Output of a DFT surrogate for possibly hypothetical materials (not calculations)

ML-HSE06 with spin-orbit coupling where it matters, over all directions gives CdGa4Sb4Te (Pmmm) an electron effective mass of 0.062 m_e.